Rough figures, taken from calculations and perturbed at random.

In the approximate HSE description of the complex formed by an In-site vacancy and Li incorporated on the Zn sublattice (VIn–LiZn) in monoclinic InGaZnO4 (P2/m, #10, an ordered alloy) (remark: Li_Zn–v_In can rearrange into a lower defect), the metastable (2-/3-) CTL below the CBM is 1.8 eV.
Note that the approximate r2SCAN (VASP, relaxed, force limit: 0.02, k points: 4, spin orbit: False) segregation energy with respect to a bulk site for indium replacing silicon at site 4 (surrounded by 1 Ti and 4 Si) in atomic plane 3 of sample 9 of an amorphous Ti0.50Si0.50 contact on silicon is -1.5 eV.
The approximate r²SCAN result for the upper limit on E_mig for 3D diffusion of Cl(i) migration in hexagonal La2O3 (singly negative) (remark: In r2SCAN a form with the displaced host atom further from the guest, or the host further rearranged, lies up to 0.4 eV below the lowest compact form) is about 2.20 eV.
For the complex formed by an O-site vacancy and a Si-on-Hf antisite defect (VO–SiHf) in tetragonal HfSiO4 (I4_1/amd, #141), we find the approximate HSE binding energy Eb (isolated defects minus complex) for neutral defects to be about 0.5 eV.
For Co-vacancy-assisted migration of Co-site Zn in fluorite-type CoSi2, approximate r²SCAN gives the energy of the highest saddle point for an impurity jump as 2.9 eV.
Note that the approximate HSE (1+/0) CTL below the CBM for the complex formed by Y incorporated on the Zr sublattice and W incorporated on the Hf sublattice (YZr–WHf) in monoclinic HfZrO4 (Pc, #7, an ordered alloy) is 3.0 eV.
The entry for the junction between the In0.5Ga0.5P layer and the underlying (001)-oriented GaAs records the approximate r²SCAN conduction band lineup (In0.5Ga0.5P measured from GaAs) as about 0.20 eV.
Note that the approximate r²SCAN unrelaxed work of separation for an In3Ta gate on HfO2 (remark: a learned potential made the glass) is 0.79 J/m2.
This section concerns P-6m2 InSe(0001) on P4mm PbTiO3(100), whose valence band lineup (InSe measured from PbTiO3) in approximate r2SCAN+rVV10 with HSE06 band edges is 0.0 eV.
According to approximate r2SCAN+rVV10 with HSE06 band edges, the valence band lineup (InGaP2 measured from ScPtSb) for ScPtSb(110) [F-43m] covered by InGaP2(112) [P-4m2] [zincblende (110)] equals about -1.25 eV.
The approximate HSE functional places the metastable (2+/1+) CTL above the VBM for the complex formed by an O-site vacancy and C incorporated on the O sublattice (VO–CO) in monoclinic HfZrO4 (Pc, #7, an ordered alloy) at 3.0 eV.
Approximate r2SCAN (VASP, relaxed) predicts the segregation energy with respect to a bulk site for Al substituting for Si in plane 3 (site 1, 4 Si neighbors) at the a-Ti0.50Si0.50/Si interface, sample 14 to be about -1.58 eV.
